Surrogate-model predictions

Formula, Space group, Case, Functional, Remark, Result
wurtzite zinc(II) oxide, -, "v_O-mediated P_O diffusion, q=+1", ML-estimated HSE06, -, migration barrier 1.79 eV
wurtzite gallium(III) nitride, -, interstitial H atom next to an interstitial Mn atom, surrogate HSE06, -, binding energy (> 0 is attractive) for H_i^+1 + Mn_i^+2 -> (H_i–Mn_i)^+3 -0.62 eV
Y3Al5O12, Ia-3d, "S migration by the interstitial mechanism, garnet, charge -2", ML-predicted r2SCAN, -, migration barrier 1.15 eV
TiO2, I41/amd, "P migration by the interstitial mechanism, anatase, charge +3", estimated r2SCAN, -, migration barrier 1.73 eV
monoclinic HfO2, P21/c, F on O's site next to Li on Hf's site, ML-estimated HSE06, shallow levels aren't counted, (+1/+2) thermodynamic transition level above the valence band edge 0.28 eV
bixbyite scandia, -, "Ag hopping between interstitial positions, q=+2", estimated HSE06, -, migration barrier 1.48 eV
sphalerite (zinc sulphide), -, F at the S position next to Sc at the Zn position, ML-predicted HSE06, shallow levels aren't counted, (0/+2) thermodynamic transition level above the valence band edge 2.06 eV
m-zirconium dioxide, -, B at the Zr position next to N at the O position, estimated HSE06, shallow levels aren't counted, (+4/+6) thermodynamic transition level below the conduction band edge 4.5 eV
4H-silicon carbide, -, Cl at the C position next to Zn at the C position, ML-predicted HSE06, shallow levels aren't counted, (−1/0) thermodynamic transition level above the valence band edge 2.74 eV
cubic calcium fluoride, -, Be at the Ca position next to a missing Ca atom, estimated HSE06, -, binding energy (> 0 is attractive) for Be_Ca^0 + v_Ca^-1 -> (Be_Ca–v_Ca)^-1 0.78 eV
diamond cubic silicon, #227, substitutional B impurity next to a substitutional Lu impurity, surrogate HSE06, -, binding energy (> 0 is attractive) for neutral defects 1.18 eV
cubic Y2O3, Ia-3, Se on O's site next to W on Y's site, surrogate HSE06, -, binding energy (> 0 is attractive) for neutral defects 1.04 eV
h-BN, P63/mmc, Y on B's site next to a vacancy of N, ML-predicted HSE06, shallow levels aren't counted, (+1/+2) thermodynamic transition level below the conduction band edge 5.54 eV
zinc-blende ZnSe, F-43m, Ge on Zn's site next to Nb on Zn's site, ML-HSE06, shallow levels aren't counted, (+1/+3) thermodynamic transition level below the conduction band edge 1.39 eV
zinc-blende ZnTe, -, "C hopping between interstitial positions, q=+2", ML-estimated HSE06, -, migration barrier 0.85 eV
cubic diamond (carbon), -, interstitial Cl atom next to an interstitial N atom, ML-estimated HSE06, -, binding energy (> 0 is attractive) for Fermi energy at the valence band edge 1.42 eV
hexagonal La2O3, P-3m1, B on La's site next to Si on La's site, ML-estimated HSE06, -, binding energy (> 0 is attractive) for B_La^0 + Si_La^-1 -> (B_La–Si_La)^-1 0.89 eV
ceria (cerium dioxide), #225, Mg at the Ce position next to P at the Ce position, ML-HSE06, -, binding energy (> 0 is attractive) for neutral defects 2.86 eV
wurtzite aluminum nitride, #186, O at the N position next to Zr at the Al position, ML-HSE06, -, binding energy (> 0 is attractive) for O_N^+1 + Zr_Al^-1 -> (O_N–Zr_Al)^0 1.37 eV
cubic indium(III) phosphide, #216, Hf at the In position next to N at the P position, ML-predicted HSE06, -, binding energy (> 0 is attractive) for Fermi energy at the conduction band edge 0.05 eV
α-quartz silicon dioxide, #154, As at the Si position next to an interstitial K atom, estimated HSE06, -, binding energy (> 0 is attractive) for As_Si^-1 + K_i^-1 -> (As_Si–K_i)^-2 0.68 eV
Cu2O (copper(I) oxide), #224, In at the Cu position next to Y at the Cu position, ML-estimated HSE06, -, binding energy (> 0 is attractive) for In_Cu^0 + Y_Cu^+1 -> (In_Cu–Y_Cu)^+1 0.2 eV
sapphire (aluminum oxide), -, As at the O position next to an interstitial Na atom, ML-estimated HSE06, -, binding energy (> 0 is attractive) for neutral defects 5.15 eV
orthorhombic disilicon dinitride oxide, -, "Mg hopping between interstitial positions, q=0", ML-predicted HSE06, -, migration barrier 0.67 eV